# Approximate values from a learned model for real and hypothetical materials

V3Ge [Pm-3n], neutral V vacancy, V-rich by ML-r²SCAN -> formation energy 2.13 eV
B21PtC3 [P3m1, no. 156], V_Pt (q = 0), Pt-rich chemical potentials by ML-r²SCAN -> formation energy 2.25 eV
Sr8P2S5 [C2/m, no. 12], V_S (q = 0), S-rich chemical potentials by ML-r²SCAN -> formation energy 5.18 eV
TaCo2B3 [Pnma, no. 62], V_Ta (q = 0), Ta-rich chemical potentials by ML-r²SCAN -> formation energy 3.42 eV
GaSbS3 [Pnma, no. 62], V_Ga (q = 0), Ga-rich chemical potentials by ML-r2SCAN+rVV10 -> formation energy 3.70 eV
In6B [P-3m1, no. 164], V_In (q = 0), In-rich chemical potentials by ML-r²SCAN -> formation energy 0.30 eV
CaGaIrO6 [P312, no. 149], V_O (q = 0), O-rich chemical potentials by ML-r²SCAN -> formation energy 0.66 eV
ZnSb2Gd4O12 [C2/c, no. 15], V_Gd (q = 0), Gd-rich chemical potentials by ML-r²SCAN -> formation energy 13.37 eV
Ba9Bi2Te6 [P-1], neutral Te vacancy, Te-rich by ML-r2SCAN+rVV10 -> formation energy 4.42 eV
Nb2Ge [P4/nmm, no. 129], V_Nb (q = 0), Nb-rich chemical potentials by ML-r²SCAN -> formation energy 1.81 eV
TiNiPdIn [F-43m], neutral In vacancy, In-rich by ML-r²SCAN -> formation energy 1.94 eV
Ti5Pd4Ag [P4/mmm, no. 123], V_Ti (q = 0), Ti-rich chemical potentials by ML-r²SCAN -> formation energy 1.78 eV
BaIrMg4 [Pmma, no. 51], V_Mg (q = 0), Mg-rich chemical potentials by ML-r²SCAN -> formation energy 1.26 eV
BaMn2U2 [I4/mmm, no. 139], V_Mn (q = 0), Mn-rich chemical potentials by ML-r²SCAN -> formation energy 1.13 eV
Ba2ZnTe2O [Pmn21, no. 31], V_Te (q = 0), Te-rich chemical potentials by ML-r²SCAN -> formation energy 3.42 eV
Li8TiO6 [Cc, no. 9], V_O (q = 0), O-rich chemical potentials by ML-r2SCAN+rVV10 -> formation energy 6.79 eV
LaAlTe3 [Cmc21, no. 36], V_Te (q = 0), Te-rich chemical potentials by ML-HSE06+D3 -> formation energy 2.88 eV
Ti2Mn3Ga [P63/mmc], neutral Mn vacancy, Mn-rich by ML-r²SCAN -> formation energy 1.85 eV
MnFe12 [Im-3, no. 204], V_Fe (q = 0), Fe-rich chemical potentials by ML-r²SCAN -> formation energy 1.67 eV
Hf5O3B [P63/mcm, no. 193], V_B (q = 0), B-rich chemical potentials by ML-r²SCAN -> formation energy 1.59 eV
NiHf2O5 [C2/m, no. 12], V_O (q = 0), O-rich chemical potentials by ML-r²SCAN -> formation energy 5.39 eV
Cs2HfO3 [C2/m, no. 12], V_O (q = 0), O-rich chemical potentials by ML-r²SCAN -> formation energy 6.21 eV
Ba3TeO6 [P21/c, no. 14], V_O (q = 0), O-rich chemical potentials by ML-r²SCAN -> formation energy 3.62 eV
Mn4AlZn3N8 [P1], neutral N vacancy, N-rich by ML-r²SCAN -> formation energy 0.99 eV